At the ML-HSE06 level, Mg substituting for In in monoclinic AgInTeS (Cc, no. 9) (remark: further charges may be stable) shows a trap level E_t − E_v (0/-1) of 0.02 eV.